Estimated by a model fitted to DFT

Ru(10-11) [P6$_{3}$/mmc] on a Mo$_{5}$Si$_{3}$(110) [I4/mcm] substrate
functional: ML-estimated r2SCAN+rVV10
work of interfacial separation: 5.41 J/m2

Fd-3m LaPt2(100) on Fm-3m LiBr(100)
functional: ML-estimated r2SCAN+rVV10
remark: this method failed a lab check: work of separation
work of interfacial separation: 0.63 J/m2

HoTe(100) [Fm-3m] on a Ti$_{3}$AlC(111) [Pm-3m] substrate
functional: ML-estimated r2SCAN+rVV10
work of interfacial separation: 1.99 J/m2

Nb$_{3}$S$_{4}$(11-20) [P6$_{3}$/m] on a HfTe$_{2}$(0001) [P-3m1] substrate
functional: ML-estimated r2SCAN+rVV10
work of interfacial separation: 0.28 J/m2